monolayer ZrS3 on NiSi2(111) / ML-r²SCAN+rVV10 / unrelaxed work of separation: 0.37 J/m²
Y6Pt5Cu in Immm / ML-r²SCAN / plasma frequency: 5.43 eV
Mn$_{4}$MoN$_{2}$ in Cmcm, neutral N vacancy ($\mathrm{V_{N}}$), μ_N at the N-rich limit / ML-r²SCAN / formation energy: 1.69 eV
junction between In$_{0.1875}$Ga$_{0.8125}$As$_{0.625}$Sb$_{0.375}$ and InP grown on GaAs(001) / ML-HSE06 + spin-orbit coupling (remark: this method failed a lab check) / hole barrier from the first layer into the second: 0.92 eV
yttrium orthoborate (YBO$_{3}$) in Fddd, vacancy-mediated O self-diffusion, ion charge: -2, path: the easiest / ML-r²SCAN on a learned potential's paths / migration barrier: 0.66 eV
CdCs$_{3}$F$_{9}$Na$_{2}$ in P$\bar{3}$m1 / ML-r²SCAN / predicted band gap: 0.00 eV
GaNb$_{8}$O$_{32}$Pr$_{7}$ in C2 / ML-PBE0 (remark: without LO-TO splitting) / highest zone-center phonon frequency: 844 cm⁻¹
Ag$_{2}$CdGeSe$_{2}$Te$_{2}$ in Fmm2 / ML-r²SCAN / shear modulus: 14.0 GPa
Lu on AlSb(110) / ML-r²SCAN / interface energy: -1.28 J/m²
amorphous Si63Al24Ge13 oxide / ML-r²SCAN (remark: a learned potential made the glass) / static dielectric constant: 4.68
N$_{4}$YZr$_{4}$ (100) surface in Cm / ML-r²SCAN+rVV10 / work function: 3.22 eV
junction between La$_{x}$Bi$_{1-x}$InO$_{3}$ (x = 0.5) and PbZr$_{x}$Sn$_{1-x}$O$_{3}$ (x = 0.5) grown on KTaO$_{3}$(001) / an ML model of a dielectric-dependent hybrid + spin-orbit coupling (remark: this method failed a lab check) / hole barrier from the first layer into the second: 0.19 eV